Neural-network predictions for real and hypothetical materials.

orthorhombic Ra2MnPuO6 (Fmmm) by ML-r2SCAN+U => electron density-of-states effective mass 6.7 m_e
Hf2Ti9GeSe24 (R-3m) by ML-r2SCAN+rVV10 => volume-normalised absorption cross-section of a small spherical particle in water over 400–700 nm 13.0 μm²/μm³
orthorhombic Zn2TlLaF8 (Pmmm) by ML-DFT-r2SCAN => bandgap calculated with spin–orbit coupling (SOC) 4.51 eV
orthorhombic Ba4Sr4Ga8Fe7Co (Imm2) by ML-DFT-r2SCAN => R at λ = 550 nm 47.2 %